{"formula": "Mg2(C2O4)Cl2·2H2O", "sg": "No. 12", "case": "hydrogen monovacancy (V_H)", "xc": "ML-HSE06", "remark": "further charges may be stable", "(0/1+) donor level above the valence band [eV]": 1.35}
{"formula": "Ba5Pt2O9", "sg": "P321", "case": "interstitial H", "xc": "ML-r2SCAN with HSE06 band edges", "remark": "further charges may be stable", "(0/1+) donor level above the valence band [eV]": 2.03}
{"formula": "Bi3GaS6", "sg": "Cmc21", "case": "Br on S's site", "xc": "ML-r2SCAN with HSE06 band edges", "remark": "further charges may be stable", "(0/1+) donor level above the valence band [eV]": 2.07}
{"formula": "RaTe", "sg": "No. 225", "case": "tellurium monovacancy (V_Te)", "xc": "ML-r2SCAN+rVV10 with HSE06 band edges", "remark": "further charges may be stable", "(0/1+) donor level above the valence band [eV]": 2.30}
{"formula": "Pd(NO3)2", "sg": "P21/c", "case": "F on O's site", "xc": "ML-DD-RSH-CAM", "remark": "further charges may be stable", "(0/1+) donor level above the valence band [eV]": 1.81}
{"formula": "Al3Si2P3", "sg": "No. 160", "case": "nickel-for-aluminum substitution (Ni_Al)", "xc": "ML-HSE06", "remark": "further charges may be stable", "(0/1+) donor level above the valence band [eV]": 0.04}
{"formula": "Dy(BrO3)3", "sg": "No. 14", "case": "carbon-for-oxygen substitution (C_O)", "xc": "ML-HSE06", "remark": "further charges may be stable; 4f levels left out", "(0/1+) donor level above the valence band [eV]": 2.71}
{"formula": "Zn3BeTe4", "sg": "No. 121", "case": "tellurium self-interstitial (Te_i)", "xc": "ML-HSE06", "remark": "further charges may be stable", "(0/1+) donor level above the valence band [eV]": 0.32}
{"formula": "MgZnTe2", "sg": "I-42d", "case": "Zn on Te's site", "xc": "ML-HSE06", "remark": "further charges may be stable", "(0/1+) donor level above the valence band [eV]": 1.27}
{"formula": "CuGaS2", "sg": "I-42d", "case": "Fe on Cu's site", "xc": "ML-DD-RSH-CAM", "remark": "further charges may be stable", "(0/1+) donor level above the valence band [eV]": 2.38}
{"formula": "Sr3Bi2Se6", "sg": "C2/m", "case": "Se vacancy", "xc": "ML-HSE06", "remark": "further charges may be stable", "(0/1+) donor level above the valence band [eV]": 1.43}
{"formula": "Be2Te7Cl6", "sg": "No. 58", "case": "oxygen-for-chlorine substitution (O_Cl)", "xc": "ML-HSE06", "remark": "further charges may be stable", "(0/1+) donor level above the valence band [eV]": 0.29}
{"formula": "BaY2Si2O7F2", "sg": "No. 2", "case": "magnesium-for-yttrium substitution (Mg_Y)", "xc": "ML-r2SCAN with HSE06 band edges", "remark": "further charges may be stable", "(0/1+) donor level above the valence band [eV]": 0.78}
{"formula": "Ag6Mo10O33", "sg": "No. 2", "case": "fluorine-for-oxygen substitution (F_O)", "xc": "ML-r2SCAN with HSE06 band edges", "remark": "further charges may be stable", "(0/1+) donor level above the valence band [eV]": 2.14}
{"formula": "LaAs", "sg": "F-43m", "case": "As on La's site", "xc": "ML-HSE06", "remark": "further charges may be stable", "(0/1+) donor level above the valence band [eV]": 0.68}
{"formula": "SrSnO3", "sg": "No. 19", "case": "interstitial lithium (Li_i)", "xc": "ML-HSE06", "remark": "further charges may be stable", "(0/1+) donor level above the valence band [eV]": 3.87}